{"formula": "ZrSiTe/1L-Sb₂Te₃ junction", "xc": "ML-r2SCAN+rVV10", "ideal work of separation (unrelaxed) [J m⁻²]": 0.28}
{"formula": "amorphous hafnium titanium silicon oxynitride (Ti/(Hf+Ti+Si) = 0.13, Si/(Hf+Ti+Si) = 0.06, N/(N+O) = 0.43)", "xc": "ML-r2SCAN with HSE06's shift", "remark": "a learned potential made the glass; this method failed a lab check", "predicted optical gap E_opt from Tauc extrapolation [eV]": 3.19}
{"formula": "AlₓGa₁₋ₓAs (x = 0.375)–GaAs₁₋ₓPₓ (x = 0.875) heterointerface grown on In₀.₃₇₅Al₀.₆₂₅P(001)", "xc": "ML-HSE06 + SOC", "remark": "this method failed a lab check", "conduction band step from the first layer to the second layer [eV]": -0.21}
{"formula": "Cs2CaTa2O7", "sg": "I4/mmm", "xc": "ML-r2SCAN", "effective mass of holes [m_e]": 3.6}
{"formula": "a-Nb₀.₄₂Ta₀.₂₈Bi₀.₁₈Ti₀.₁₂O₂.₂₆", "xc": "ML-r2SCAN+rVV10", "remark": "a learned potential made the glass", "Young's modulus [GPa]": 74}
{"formula": "GaMg₂N₄Sb", "sg": "Pmn2₁, no. 31", "xc": "ML-r2SCAN+rVV10", "effective mass of holes [m_e]": 1.71}
{"formula": "a-Zr₀.₄₃Hf₀.₃₄La₀.₂₃O₁.₈₉", "xc": "ML-r2SCAN with HSE06's shift", "remark": "a learned potential made the glass; this method failed a lab check", "predicted optical gap E_opt from Tauc extrapolation [eV]": 5.26}
{"formula": "ordered Sn₀.₂₅Ge₀.₅Si₀.₂₅", "sg": "I4̄2d, no. 122", "xc": "ML-r2SCAN", "effective mass of holes [m_e]": 0.231}
{"formula": "C₄₀H₂₄Ni₄N₂O₈Cu₂", "sg": "P1̄, no. 2", "xc": "ML-r2SCAN+rVV10", "effective mass of electrons [m_e]": 7.5}
{"formula": "Al₂Mg₅", "sg": "Ibam, no. 72", "case": "neutral Mg-site vacancy, Mg-rich", "xc": "ML-r2SCAN", "energy of formation [eV]": 0.70}
{"formula": "HfNbRh", "sg": "P63/mmc", "case": "(10-12) surface", "xc": "ML-PBEsol", "work function [eV]": 4.09}
{"formula": "amorphous gallium lanthanum aluminum oxynitride (La/(Ga+La+Al) = 0.28, Al/(Ga+La+Al) = 0.08, N/(N+O) = 0.31)", "xc": "ML-r2SCAN", "remark": "a learned potential made the glass", "formation energy per atom (ΔEf) [eV/atom]": -2.16}
{"formula": "AsN₇P₃Sb", "sg": "C2/c, no. 15", "case": "(1 1 1̄)-oriented surface, from the bulk band edges", "xc": "ML-HSE06", "ionization potential (IP) [eV]": 6.49}
{"formula": "PdReN2", "sg": "P-6m2", "case": "(0001) surface", "xc": "ML-r2SCAN", "surface energy [J m⁻²]": 1.98}
{"formula": "orthorhombic RuP₂ (010)/hexagonal Ba₄Ta₂O₉ (0001) stack", "xc": "ML-r2SCAN+rVV10 with HSE06 band edges", "valence band step from the substrate to the film [eV]": -0.44}
{"formula": "amorphous silicon aluminum yttrium hafnium oxynitride (Al/(Si+Al+Y+Hf) = 0.28, Y/(Si+Al+Y+Hf) = 0.21, Hf/(Si+Al+Y+Hf) = 0.12, N/(N+O) = 0.19)", "xc": "ML-r2SCAN", "remark": "a learned potential made the glass", "total dielectric constant (electronic + ionic)": 10.7}
{"formula": "a-Ta₀.₆₇Ti₀.₂₆Si₀.₀₇O₂.₃₃", "xc": "ML-r2SCAN+rVV10", "remark": "a learned potential made the glass", "Young's modulus [GPa]": 94}
{"formula": "Mg2Mo3O8", "sg": "P63mc", "case": "Ta on Mo's site", "xc": "ML-r2SCAN with HSE06 band edges", "remark": "further charges may be stable", "donor level (+1/0) above Ev [eV]": 0.95}
{"formula": "As₄Th₃", "sg": "I4̄3d, no. 220", "xc": "ML-r2SCAN+rVV10", "predicted Eg [eV]": 0.47}
{"formula": "amorphous Hf39La32Al29 oxide", "xc": "ML-r2SCAN with HSE06's shift", "remark": "a learned potential made the glass; this method failed a lab check", "predicted optical gap E_opt from Tauc extrapolation [eV]": 5.65}
{"formula": "In₂Lu₄Se₉", "sg": "Pmmm, no. 47", "case": "N-for-Se substitution", "xc": "ML-r2SCAN+rVV10 with HSE06 band edges", "remark": "further charges may be stable", "acceptor ionization energy (0/-1) [eV]": 0.14}
{"formula": "ClCrF₂", "sg": "C2/m, no. 12", "xc": "ML-HSE06", "predicted Eg [eV]": 4.34}
{"formula": "rock-salt KH (110) deposited on kesterite Cu₂ZnSnS₄ (001), fit 2", "xc": "ML-r2SCAN+rVV10", "remark": "this method failed a lab check", "ideal work of separation [J m⁻²]": 1.25}
{"formula": "Pd (111)/rock salt-type KCl (110)", "xc": "ML-r2SCAN+rVV10", "remark": "this method failed a lab check", "ideal work of separation [J m⁻²]": 0.61}